Estimated by a model fitted to DFT

cubic zinc telluride, arsenic-niobium pair (As_{Te}–Nb_{Zn}) by ML-hybrid DFT (HSE06) => binding energy of the complex ((As_{Te}–Nb_{Zn})⁰ formed from As_{Te}⁻¹ + Nb_{Zn}⁺¹, positive if bound) 0.67 eV
wurtzite beryllium oxide, silicon-sodium pair (Si_{O}–Na_{i}) by ML-estimated hybrid DFT (HSE06) => binding energy of the complex (E_F = E_v + E_g/2, positive if bound) 1.77 eV
diamond-cubic germanium [Fd-3m, no. 227], phosphorus-zinc pair (P_{Ge}–Zn_{Ge}) by ML-hybrid DFT (HSE06) => binding energy of the complex ((P_{Ge}–Zn_{Ge})⁻¹ formed from P_{Ge}⁺¹ + Zn_{Ge}⁻², positive if bound) 0.9 eV
rutile TiO2 [P42/mnm], Al on Ti's site next to Be on Ti's site by ML-estimated hybrid DFT (HSE06) => binding energy of the complex (Fermi level at the host's own trapped hole's level, positive if bound) 0.62 eV
rhombohedral LaAlO3 [R-3c], As on Al's site next to Ge on Al's site by ML-hybrid DFT (HSE06) => binding energy of the complex (n-type limit, E_F = E_c, positive if bound) 0.16 eV
alpha-alumina, lithium-oxygen pair (Li_{Al}–O_{i}) by ML-predicted hybrid DFT (HSE06) => binding energy of the complex (neutral pair from neutral constituents, positive if bound) 2.15 eV
hexagonal lanthanum oxide, gallium-vacancy pair (Ga_{O}–v_{La}) by surrogate hybrid DFT (HSE06) => binding energy of the complex ((Ga_{O}–v_{La})⁺² formed from Ga_{O}⁺⁵ + v_{La}⁻³, positive if bound) 4.8 eV
cubic aluminum arsenide, lutetium-fluorine pair (Lu_{Al}–F_{i}) by ML-hybrid DFT (HSE06) => binding energy of the complex (neutral pair from neutral constituents, positive if bound) 0.46 eV
diamond cubic silicon, bismuth-palladium pair (Bi_{Si}–Pd_{Si}) by ML-hybrid DFT (HSE06) => binding energy of the complex ((Bi_{Si}–Pd_{Si})⁺¹ formed from Bi_{Si}⁺¹ + Pd_{Si}⁰, positive if bound) 0.22 eV
tungstenite (tungsten disulfide) [P6_3/mmc, no. 194], gallium-silicon pair (Ga_{W}–Si_{S}) by estimated hybrid DFT (HSE06) => binding energy of the complex (neutral pair from neutral constituents, positive if bound) 1.08 eV
CaF2 [Fm-3m], Cu on Ca's site next to a vacancy of Ca by ML-hybrid DFT (HSE06) => binding energy of the complex ((Cu_{Ca}–v_{Ca})⁰ formed from Cu_{Ca}⁰ + v_{Ca}⁰, positive if bound) 1.16 eV
monoclinic HfO2 [P21/c], B on Hf's site next to a vacancy of Hf by estimated hybrid DFT (HSE06) => binding energy of the complex (neutral pair from neutral constituents, positive if bound) 1.34 eV
boron nitride [F-43m, no. 216], iron-silicon pair (Fe_{B}–Si_{B}) by ML-predicted hybrid DFT (HSE06) => binding energy of the complex ((Fe_{B}–Si_{B})⁺¹ formed from Fe_{B}⁰ + Si_{B}⁺¹, positive if bound) 0.1 eV
zinc-blende gallium phosphide, fluorine-tellurium pair (F_{P}–Te_{P}) by ML-estimated hybrid DFT (HSE06) => binding energy of the complex ((F_{P}–Te_{P})⁺¹ formed from F_{P}⁰ + Te_{P}⁺¹, positive if bound) 0.71 eV
hafnon (hafnium silicate), lanthanum-vacancy pair (La_{Hf}–v_{Hf}) by ML-hybrid DFT (HSE06) => binding energy of the complex ((La_{Hf}–v_{Hf})⁻¹ formed from La_{Hf}⁻¹ + v_{Hf}⁰, positive if bound) 0.55 eV
gallium antimonide-I, beryllium-chromium pair (Be_{Ga}–Cr_{i}) by estimated hybrid DFT (HSE06) => binding energy of the complex (neutral pair from neutral constituents, positive if bound) 0.92 eV
4H-SiC [P63mc], vanadium (V, which isn't a vacancy) on Si's site next to vanadium (V, which isn't a vacancy) on Si's site by ML-predicted hybrid DFT (HSE06) => binding energy of the complex ((vanadium_{Si}–vanadium_{Si})⁺² formed from vanadium_{Si}⁺¹ + vanadium_{Si}⁺¹, positive if bound) -0.3 eV
HfZrO4 [Pc], interstitial F next to interstitial Na, an ordered alloy by ML-estimated hybrid DFT (HSE06) => binding energy of the complex ((F_{i}–Na_{i})⁰ formed from F_{i}⁻¹ + Na_{i}⁺¹, positive if bound) 0.53 eV
2H-molybdenum disulfide [P6_3/mmc, no. 194], zirconium-sulfur pair (Zr_{Mo}–S_{i}) by estimated hybrid DFT (HSE06) => binding energy of the complex ((Zr_{Mo}–S_{i})⁰ formed from Zr_{Mo}⁻² + S_{i}⁺², positive if bound) 2.27 eV
2H-aluminum nitride, iron-hydrogen pair (Fe_{Al}–H_{i}) by surrogate hybrid DFT (HSE06) => binding energy of the complex (neutral pair from neutral constituents, positive if bound) 2.35 eV
bixbyite indium oxide, tantalum-oxygen pair (Ta_{In}–O_{i}) by ML-predicted hybrid DFT (HSE06) => binding energy of the complex (neutral pair from neutral constituents, positive if bound) 2.54 eV
tetragonal strontium titanate [I4/mcm, no. 140], magnesium-sulfur pair (Mg_{Ti}–S_{O}) by ML-predicted hybrid DFT (HSE06) => binding energy of the complex ((Mg_{Ti}–S_{O})⁺⁴ formed from Mg_{Ti}⁻² + S_{O}⁺⁶, positive if bound) 1.19 eV
zircon (ZrSiO4), boron-yttrium pair (B_{Zr}–Y_{Zr}) by ML-predicted hybrid DFT (HSE06) => binding energy of the complex ((B_{Zr}–Y_{Zr})⁻² formed from B_{Zr}⁻¹ + Y_{Zr}⁻¹, positive if bound) 0.04 eV
diamond (carbon), phosphorus-iron pair (P_{C}–Fe_{i}) by ML-predicted hybrid DFT (HSE06) => binding energy of the complex ((P_{C}–Fe_{i})⁺¹ formed from P_{C}⁺¹ + Fe_{i}⁰, positive if bound) 0.28 eV